Surrogate-model predictions

{"compound": "monoclinic hafnium dioxide", "system": "B–H complex (B_Hf–H_i)", "method": "estimated hybrid DFT (HSE06)", "remark": "shallow levels aren't counted", "(−2/0) transition level above the valence band [eV]": 4.17}